Rough figures, taken from calculations and perturbed at random

When Ti on Hf's site next to a vacancy of O in HfO2 (space group Pca21) is calculated with approximate HSE06, the E(1+/1−) - E_VBM is 3.66 eV.
We ran approximate r²SCAN on interstitial sulfur (S_i) diffusion in monoclinic zirconia (space group P2_1/c) (q=+2) and found that its migration energy barrier E_m parallel to the (1 0 0) plane is 2.11 eV.
When O on N's site next to interstitial N in wurtzite GaN (space group P63mc) is calculated with approximate HSE06, the E_b for O_N[1+] + N_i[1−] ⇌ (O_N-N_i)[0] (positive if bound) is 1.57 eV.
We ran approximate r²SCAN on interstitial sulfur (S_i) diffusion in diamond-cubic silicon (space group Fd-3m) (q=0) and found that its 3D migration barrier is 1.62 eV.
We ran approximate r²SCAN on Ca migration by the interstitial mechanism in GeO2 (space group P3121) (α-quartz, charge +2) and found that its [0 0 1] migration barrier is 0.53 eV.
We ran approximate HSE06 on the tungsten–carbon complex (W_Hf–C_O) in monoclinic ordered Hf0.5Zr0.5O2 (space group Pc) (ordered alloy) and found that its E_b for neutral defects (positive if bound) is 4.05 eV.
When the hafnium–arsenic complex (Hf_Si–As_Si) in low quartz (silica) is calculated with approximate HSE06, the E_b for As_Si[1+] + Hf_Si[0] ⇌ (As_Si-Hf_Si)[1+] (positive if bound) is 0.17 eV.
We ran approximate HSE06 on the beryllium–boron complex (Be_C–B_C) in cubic diamond (carbon) and found that its E_b for Fermi energy at mid-gap (positive if bound) is -0.44 eV.
We ran approximate HSE06 on the vacancy–nitrogen complex (V_O–N_O) in α-tin monoxide and found that its E_b for neutral defects (positive if bound) is 0.49 eV.
When interstitial iron (Fe_i) diffusion in wurtzite aluminum nitride (space group P6_3mc) (q=+2) is calculated with approximate HSE06 (remark: At the highest saddle the closed shell isn't the lowest electronic state; If the spin changes on the way, to 4 unpaired electrons, the barrier in r2SCAN could be as low as 1.30 eV; In HSE06 the form with 4 unpaired electrons is 0.10 eV lower, and its own barrier is 1.11 eV; If the spin changes on the way, to 2 unpaired electrons, the barrier in r2SCAN in the smaller cell could be as low as 1.97 eV), the migration energy barrier E_m parallel to the (0 0 1) plane is 3.86 eV.
When vacancy-mediated scandium diffusion on the gallium sublattice in zinc-blende gallium antimonide (space group F-43m) (q=-3) is calculated with approximate HSE06, the 3D migration barrier is 2.53 eV.
When vacancy-mediated fluorine diffusion on the oxygen sublattice in bixbyite scandium oxide (space group Ia-3) (q=+3) is calculated with approximate HSE06 (remark: The guest and the vacancy have formal charges of one sign, so they may repel, and be kept together only by the definition), the 3D migration barrier is 1.22 eV.